At the ML-r2SCAN level, Sn₂Al₄SrGe₄ (space group #8) shows a Drude plasma frequency of 1.93 eV.
According to ML-r2SCAN, In₅P₃N (space group #193) has a Drude plasma frequency of 2.97 eV.
According to ML-r2SCAN+rVV10, In₂PmN (space group #225) has a Drude plasma frequency of 4.81 eV.
According to ML-r2SCAN, Ca2NiAs2 (space group C2/m) has a Drude plasma frequency of 2.46 eV.
According to ML-r2SCAN, ZrAuAg (space group P-62c) has a Drude plasma frequency of 2.75 eV.
At the ML-r2SCAN level, Al₂ZnAgY₄ (space group #166) shows a Drude plasma frequency of 3.12 eV.
According to ML-r2SCAN, ZnRuSc₂ (space group #123) has a Drude plasma frequency of 4.93 eV.
According to ML-r2SCAN, Ti8Ru3Pd (space group P4/mmm) has a Drude plasma frequency of 3.60 eV.
At the ML-r2SCAN level, Au₃V₁₂Si (space group #47) shows a Drude plasma frequency of 1.62 eV.
According to ML-r2SCAN, URh3B2 (space group P6/mmm) has a Drude plasma frequency of 3.92 eV.
At the ML-r2SCAN level, Mg4Mn3Ga3 (space group P63/mmc) shows a Drude plasma frequency of 2.82 eV.
At the ML-r2SCAN level, Zn₂IrNi₆ (space group #12) shows a Drude plasma frequency of 3.96 eV.
At the ML-r2SCAN level, GaNi₄Ca₂Sb₃ (space group #115) shows a Drude plasma frequency of 4.49 eV.
According to ML-r2SCAN, Ir₂FeCr (space group #123) has a Drude plasma frequency of 5.04 eV.
According to ML-r2SCAN, MnAsS (space group Immm) has a Drude plasma frequency of 3.17 eV.
At the ML-r2SCAN level, PtRh₂Ta (space group #40) shows a Drude plasma frequency of 3.68 eV.
According to ML-r2SCAN, Sc3PdAl3Si2 (space group P-62m) has a Drude plasma frequency of 3.07 eV.
According to ML-r2SCAN, Mn3Ni2N (space group P4132) has a Drude plasma frequency of 1.38 eV.
At the ML-r2SCAN level, GaAuBaGe₂ (space group #62) shows a Drude plasma frequency of 3.51 eV.
According to ML-r2SCAN, W₇Ni₁₄CoGa₉V (space group #164) has a Drude plasma frequency of 2.56 eV.
At the ML-r2SCAN level, Ir₄Sc₄Y₅ (space group #87) shows a Drude plasma frequency of 2.01 eV.
At the ML-r2SCAN level, NbTiSrSi₂ (space group #119) shows a Drude plasma frequency of 2.47 eV.
At the ML-r2SCAN level, Co₁₀Ga₅Ge₂C₄ (space group #198) shows a Drude plasma frequency calculated with r2SCAN of 1.55 eV.
At the ML-r2SCAN level, MgIr5Ga4 (space group P4/mmm) shows a Drude plasma frequency of 4.93 eV.
According to ML-r2SCAN, Al₂Au₄Cu₃ (space group #12) has a Drude plasma frequency of 7.35 eV.
According to ML-r2SCAN, MnCr₃Ta₂ (space group #166) has a Drude plasma frequency of 3.50 eV.
At the ML-r2SCAN level, Cu₄Ca₂As₃N (space group #115) shows a Drude plasma frequency of 4.04 eV.
At the ML-r2SCAN level, Rh₅Pt₂Ir₈In₁₆Sr₂ (space group #139) shows a Drude plasma frequency of 3.57 eV.
According to ML-r2SCAN, Sc3Ir2Ga7 (space group Cmmm) has a Drude plasma frequency of 4.02 eV.
According to ML-r2SCAN, PtPd₂La (space group #166) has a Drude plasma frequency of 2.83 eV.
At the ML-r2SCAN level, Ti₄NaSiN₃ (space group #36) shows a Drude plasma frequency of 2.48 eV.
According to ML-r2SCAN, Se₈InGa₂ (space group #157) has a Drude plasma frequency of 1.93 eV.